Estimated by a model fitted to DFT

the trigonal Li2CeN2(0001)/hexagonal ZnO(10-10) interface was studied in ML-estimated r²SCAN+rVV10, where its ideal work of separation (W_sep) equals 1.33 J/m2.
R-3m SrSn2As2(0001) on P42/nmc HfO2(001) was studied in ML-estimated r²SCAN+rVV10 (remark: this method failed a lab check: work of separation), where its ideal work of separation (W_sep) equals 0.41 J/m2.
Within ML-estimated r²SCAN+rVV10, Na(110) bonded to Ta-terminated tungsten carbide-structured TaN(10−12) (remark: this method has passed no lab check, and failed one on pairs that react) is found to have a separation work of 1.45 J/m2.
Within ML-estimated r²SCAN+rVV10, the β′-TaRu(110)/tetragonal W2B(101) interface is found to have an ideal work of separation (W_sep) of 5.65 J/m2.